Estimates for ideal, clean interfaces

Calculations on a cobalt monoboride (001)/sodium (100) stack with ML-r2SCAN+rVV10 yield a W<sub>sep</sub> of 1.59 J/m².
Calculations on a nickel monosilicide (001)/Pd<sub>3</sub>Te<sub>2</sub> (110) stack with ML-r2SCAN+rVV10 yield a W<sub>sep</sub> of 2.52 J/m².
Calculations on a monoclinic molybdenum dioxide (010)/scandium trialuminide (100) stack with ML-r2SCAN+rVV10 yield a W<sub>sep</sub> of 2.57 J/m².
With ML-r2SCAN+rVV10, we obtain for a molybdenum disilicide (110)/RbHoO<sub>2</sub> (10-14) stack (remark: this method failed a lab check: work of separation) a W<sub>sep</sub> of 0.89 J/m².
With ML-r2SCAN+rVV10, we obtain for a bismuth tetratitanate (100)/tin monoxide (001) stack a W<sub>sep</sub> of 0.22 J/m².
Calculations on a magnesium (0001)/copper(I) chloride (100) stack with ML-r2SCAN+rVV10 (remark: this method failed a lab check: work of separation) yield a W<sub>sep</sub> of 1.19 J/m².
With ML-r2SCAN+rVV10, we obtain for an iridium (111)/ZrRh<sub>3</sub> (111) stack a W<sub>sep</sub> of 5.6 J/m².
Calculations on a palladium (110)/Na<sub>3</sub>AgO<sub>2</sub> (011) stack with ML-r2SCAN+rVV10 (remark: this method failed a lab check: work of separation) yield a W<sub>sep</sub> of 1.27 J/m².
Calculations on a nickel monoboride (110)/Y<sub>2</sub>BiO<sub>2</sub> (103) stack with ML-r2SCAN+rVV10 yield a W<sub>sep</sub> of 1.95 J/m².
Calculations on 4H SiC(11-20) on Pnna SnWO4(010) with ML-r2SCAN+rVV10 yield a W<sub>sep</sub> of 1.23 J/m².
Calculations on a Ti<sub>3</sub>InN (110)/cobalt disilicide (110) stack with ML-r2SCAN+rVV10 yield a W<sub>sep</sub> of 4.07 J/m².
Calculations on a cesium azide (112)/gallium(II) sulfide (0001) stack with ML-r2SCAN+rVV10 yield a W<sub>sep</sub> of 0.22 J/m².
With ML-r2SCAN+rVV10, we obtain for P63/mmc PtSb(10-10) on Pm-3m NiAl(110) a W<sub>sep</sub> of 2.19 J/m².
With ML-r2SCAN+rVV10, we obtain for Bi(0001) on Si3N4(0001) (β-silicon nitride structure) (remark: this method failed its lab check) a W<sub>sep</sub> of 0.49 J/m².
Calculations on the hafnium (0001)/diamond-structured carbon (001) interface with ML-r2SCAN+rVV10 (remark: this method failed its lab check) yield a W<sub>sep</sub> of 4.61 J/m².
With ML-r2SCAN+rVV10, we obtain for I4/m Ti5Se4(110) on P63/mmc MoTe2(0001) (remark: this method failed a lab check: work of separation) a W<sub>sep</sub> of 0.42 J/m².
Calculations on a diyttrium carbide (0001)/Y<sub>4</sub>C<sub>5</sub> (100) stack with ML-r2SCAN+rVV10 yield a W<sub>sep</sub> of 1.4 J/m².
With ML-r2SCAN+rVV10, we obtain for a gallium arsenide (110)/AlInAs<sub>2</sub> (112) [zincblende (110)] stack a W<sub>sep</sub> of 1.66 J/m².
Calculations on Cmce Ba2PdF6(100) on F-43m LiAlSi(110) with ML-r2SCAN+rVV10 yield a W<sub>sep</sub> of 1.49 J/m².
Calculations on Im-3m Li(110) on Fm-3m Na2Te(111) with ML-r2SCAN+rVV10 (remark: this method failed a lab check: work of separation) yield a W<sub>sep</sub> of 0.39 J/m².
Calculations on R32 Ni3Se2(10-11) on P63/mmc MoTe2(0001) with ML-r2SCAN+rVV10 (remark: this method failed a lab check: work of separation) yield a W<sub>sep</sub> of 0.45 J/m².
With ML-r2SCAN+rVV10, we obtain for a cubic lanthanum (100)/zirconium monogermanide (010) stack a W<sub>sep</sub> of 2.25 J/m².
Calculations on an yttrium dihydride (111)/silver iodide (110) stack with ML-r2SCAN+rVV10 (remark: this method failed a lab check: work of separation) yield a W<sub>sep</sub> of 0.96 J/m².
Calculations on Fm-3m Au(100) on C2/m TaAs2(20-1) with ML-r2SCAN+rVV10 yield a W<sub>sep</sub> of 2.04 J/m².